These calculated values have been blurred a little, so none is exact.

With exchange and correlation described by approximate r2SCAN meta-GGA, the metastable (−2/−3) defect level above the top of the valence band for the aluminum-strontium pair (Al_Zr–Sr_Hf) in ordered Hf₀.₅Zr₀.₅O₂ (Pc, ordered arrangement of the alloy atoms) is about 0.81 eV.
For diffusion of the C_N-V_N complex in zinc-blende BN (charge state 0), the 3D migration barrier at the approximate HSE06 hybrid DFT level of theory is 7.0 eV.
The complex binding energy (positive = bound) for neutral defects obtained with approximate HSE06 hybrid DFT for the vacancy-hydrogen pair (V_S–Hᵢ) in 2H-WS₂ (P6₃/mmc) is 2.44 eV.
For reference, the approximate HSE06 hybrid DFT (+1/0) defect level above the top of the valence band for C on B's site next to a vacancy of B in BN (F-43m) is 1.16 eV.
Method: approximate r2SCAN meta-GGA; property: E_rel (lowest found at r = 4.3 Å, q = -1, zero at the nearest pair); structure: C on O's site next to F on O's site in monoclinic ZrO2 (P21/c); value: about -0.02 eV.
Result for the aluminum-aluminum pair (Al_Si–Al_Si) in 4H-SiC, approximate HSE06 hybrid DFT level, complex binding energy (positive = bound) for neutral defects: 0.69 eV.
The approximate HSE06 hybrid DFT number for the (+4/+2) defect level below the bottom of the conduction band of the sulfur-titanium pair (S_O–Ti_Hf) in baddeleyite-type HfO₂ is about 3.59 eV.
In approximate HSE06 + spin-orbit coupling, the barrier height for electrons going from the first layer to the second layer associated with the interface of InP with In₀.₈₇₅Ga₀.₁₂₅As, strained to InAs₀.₁₈₇₅P₀.₈₁₂₅ (001) is about -0.58 eV.
Question: For substitutional Sb on the As site at the In₀.₂₅Ga₀.₇₅As/GaAs(001) interface (areal density 1.56 × 10¹⁴ cm⁻²), what is the energy change on moving the impurity from the main interface site to the As site in the first atomic layer of In₀.₂₅Ga₀.₇₅As in approximate r2SCAN meta-GGA? Answer: 0.04 eV.
[approximate r2SCAN meta-GGA] The dopant–vacancy binding energy (positive for a bound pair) for Ni migration by the vacancy mechanism in Ru (P63/mmc, hcp, on Ru's site, paired with a vacancy of Ru) is 0.15 eV.
The approximate r2SCAN meta-GGA prediction for the grain boundary segregation free energy of Pb in Ti at 600 K is about -0.54 eV.
This section concerns diffusion of the Mg_W-V_W complex in bcc W, whose Qd in approximate r2SCAN meta-GGA is 5.45 eV.
For the energy of segregation from the silicon interior to the interface of boron occupying germanium or silicon sites at the interface of silicon grown on (001)-oriented Si₀.₇₅Ge₀.₂₅ (areal density 0.83 × 10¹⁴ cm⁻²) (remark: the alloy is an ordered stand-in), approximate r2SCAN meta-GGA yields -0.07 eV.
With exchange and correlation described by approximate r2SCAN with HSE06 band edges, the Schottky barrier to the valence band for β-Ga₂O₃(010) with a TiC overlayer (remark: this method failed its lab check) is about 3.04 eV.
If you need the upper limit of the migration energy for three-dimensional diffusion for interstitial aluminum (Alᵢ) diffusion in tetragonal ZrO₂ (charge state +3) (remark: 1 of the search's elastic bands or relaxations gave no result, which could hide a lower path; The r2SCAN search in 96 sites also met a path whose top is at only about 2.1 eV), approximate r2SCAN meta-GGA gives 3.4 eV.
